Surrogate-model predictions

Crystal, Symmetry, System, Theory, Result
BN, -, "K_int, q = +1, zinc-blende", ML-estimated HSE06, migration barrier 1.88 eV
fluorite CaF2, -, vacancy-mediated Si_Ca (V_Ca partner) in the 0 charge state, ML-predicted r2SCAN, diffusion barrier 2.07 eV
3C-SiC, -, interstitial Ta atoms in the +2 charge state, surrogate HSE06, energy barrier for diffusion (excluding formation) 1.85 eV
AlN, -, "S on N moving with a neighbouring V_N carrying total charge -2, wurtzite", estimated r2SCAN, migration barrier 5.05 eV
Cu2O, Pn-3m, "Ge(i) with charge +2, cuprite", ML-estimated r2SCAN, migration barrier 0.61 eV
GaP, F-43m, "interstitial vanadium diffusion, zinc-blende, charge state +1", surrogate DFT (r2SCAN), migration barrier 1.07 eV
Ga2O3, C2/m, "migration of interstitial In, β-phase, charge +1", ML-estimated r2SCAN, hopping barrier for long-range diffusion 0.88 eV
rock-salt MgO, -, Se(i)^-2, ML-estimated HSE06, migration enthalpy 1.83 eV
ZnSe, -, "+1 state of substitutional Ta on the Zn sublattice diffusing with a Zn vacancy, zinc-blende", ML-estimated HSE06, kinetic barrier to long-range diffusion 1.77 eV
GaN, -, "B_int with charge -1, wurtzite", estimated r2SCAN, hopping barrier for long-range diffusion 1.68 eV
ZnTe, -, "Ti_Zn + V_Zn complex [-1], zinc-blende", surrogate r2SCAN, migration barrier 1.49 eV
BeO, P63mc, "phosphorus hopping via vacancies, wurtzite, on O's site, paired with a vacancy of O, charge -1", ML-HSE06, migration barrier 5.09 eV
InP, F-43m, "interstitial Sc diffusion, zinc-blende, charge +1", ML-estimated r2SCAN, migration energy 1.2 eV
α-Al2O3, -, Li_Al-V_Al pair carrying total charge -5, surrogate r2SCAN, energy barrier for diffusion (excluding formation) 2.16 eV
ZrO2, -, "Au(i) carrying total charge +1, monoclinic", estimated r2SCAN, migration barrier 2.29 eV
quartz-type GeO2, -, N interstitial in the +1 charge state, surrogate r2SCAN, migration barrier 1.38 eV